Surrogate-model predictions

LuRh2(100) on CoSi2(110); ML-r²SCAN+rVV10; work of separation: 3.67 J/m²
Al(100) on Fe(111); ML-r²SCAN+rVV10; work of separation: 4.08 J/m²
Co2FeAl(110) on LaCuOSe(100); ML-r²SCAN+rVV10 (remark: this method failed a lab check: work of separation); work of separation: 1.68 J/m²
Ga(100) on MgPd(110); ML-r²SCAN+rVV10; work of separation: 1.99 J/m²
SrMg2As2(0001) on hexagonal Si3N4(10-10); ML-r²SCAN+rVV10; work of separation: 2.09 J/m²
Pm-3m KTaO3(110) on P63/mmc GaSe(0001); ML-r²SCAN+rVV10; work of separation: 0.27 J/m²
ThRh3(100) on CaHBr(001); ML-r²SCAN+rVV10 (remark: this method failed a lab check: work of separation); work of separation: 0.46 J/m²
FePt(001) on Rb2Se(110); ML-r²SCAN+rVV10 (remark: this method failed a lab check: work of separation); work of separation: 1.08 J/m²